According to ML-DFT (r2SCAN), Ga8Sn7CO28 in P1 has a G of 59 GPa.